A fitted model's guesses (not simulated directly)

When TiPtGe(110) on top of In₄Se₃(100) is calculated with ML-r2SCAN+rVV10, the minimum interfacial distance is 2.51 Å.